Learned estimates of DFT results for materials that may not exist (not calculations)

[ML-HSE06+SOC] In0.125Al0.875P/Zn0.1875Cd0.5Mg0.3125S0.4375Se0.5625 on GaP(110) (remark: this method failed a lab check): barrier height for holes going from In0.125Al0.875P to Zn0.1875Cd0.5Mg0.3125S0.4375Se0.5625 = 0.28 eV
[ML-HSE06 hybrid DFT] GeSiO4 (space group #152), N_O defect (remark: further charges may be stable): trap level E_t − E_v (-/0) = 3.54 eV
[ML-r2SCAN meta-GGA] MgTa4Zn3Ir6 (space group P4/mmm): modulus of rigidity = 93 GPa
[ML-r2SCAN+rVV10] Sr(111) on CaWO4(001) (scheelite structure) (remark: this method failed a lab check): separation work = 0.93 J m⁻²
[ML-r2SCAN meta-GGA] ZnSiP2 (space group P43): α_V/3 at 300 K = 5.4 ×10⁻⁶ K⁻¹
[ML-r2SCAN with HSE06 band edges] Sr6CaHf(BO3)6 (space group #148), N_O defect (remark: further charges may be stable): trap level E_t − E_v (-/0) = 2.36 eV
[ML-r2SCAN+rVV10] amorphous Si83Sr17 oxynitride with 85% N (remark: a learned potential made the glass): mass per unit volume = 3.28 g/cc
[ML-r2SCAN+U+rVV10] Rb2UF6 (space group #63), (0 2 1) surface: ionization energy = 4.21 eV